Estimated by a model fitted to DFT

ferroelectric orthorhombic hafnia, cobalt interstitial paired with substitutional fluorine on the oxygen site / estimated hybrid DFT (HSE06) / binding energy (positive if they attract) (F_O(+1) + Co_i(-1) → F_O–Co_i(0)): 0.49 eV